These calculated values have been blurred a little, so none is exact

{"formula": "diamond cubic Si", "case": "first-neighbour pair formed by Ga at a site normally held by Si and a single Co interstitial", "xc": "approximate HSE06", "binding energy (positive if they attract) (between neutral defects) [eV]": 1.69}